Estimates for ideal, clean interfaces

Formula & Functional & Remark & Ideal work of separation (W_sep) [J/m2] \\
\hline
Pm-3m CoAl(110) grown on Im-3m Cr(100) & estimated r²SCAN+rVV10 & - & 3.58 \\
Cmc2_1 BaZnF4(010) grown on Pnma LaLuO3(001) & estimated r²SCAN+rVV10 & - & 1.05 \\
Pbca PdS2(001) grown on I4/mmm BaO2(001) & estimated r²SCAN+rVV10 & - & 0.48 \\
R-3m B13C2(0001) grown on Fm-3m Au(111) & estimated r²SCAN+rVV10 & - & 2.67 \\
P-3m1 BaMg2Sb2(10-11) grown on P6_3/m Sr3GaN3(10-11) & estimated r²SCAN+rVV10 & - & 1.03 \\
Cmcm BaZnOS(010) grown on P6_3/mmc LiO(10-10) & estimated r²SCAN+rVV10 & - & 0.42 \\
P6_3/mmc Hf(10-10) grown on Fm-3m Ar(111) & estimated r²SCAN+rVV10 & this method failed a lab check: work of separation & 0.19 \\
I-4 Ni3P(110) grown on Cmcm Hf3AlN(021) & estimated r²SCAN+rVV10 & - & 4.01 \\